| Formula | Space group | Method | Bulk modulus [GPa] |
|---|---|---|---|
| Be19SiSe2N10 | Cmme | ML-r²SCAN | 162 |